Estimates for ideal, clean interfaces

crystal & theory & remark & W_sep [J m⁻²] \\
\hline
film of TiB(001) on ZrSi2(021) & surrogate r2SCAN+rVV10 & - & 3.34 \\
film of YB6(110) on Ca2SnO4(010) & surrogate r2SCAN+rVV10 & this method failed a lab check: work of separation & 2.62 \\
film of TaRu(110) on BeO(11-20) & surrogate r2SCAN+rVV10 & this method failed a lab check: work of separation & 1.42 \\
film of CoGa(110) on YSF(10-10) & surrogate r2SCAN+rVV10 & this method failed a lab check: work of separation & 0.68 \\
I4/mmm VNi3(112) on C2/m In2Ge2O7(010) & surrogate r2SCAN+rVV10 & this method failed a lab check: work of separation & 2.48 \\
film of TaP(101) on Rh(110) & surrogate r2SCAN+rVV10 & - & 4.6 \\
film of Ni3Si(110) on Mo5Si3(110) & surrogate r2SCAN+rVV10 & - & 5.22 \\
P4/mbm Mo3B2(100) on F-43m AlAs(110) & surrogate r2SCAN+rVV10 & this method failed a lab check: work of separation & 2.62 \\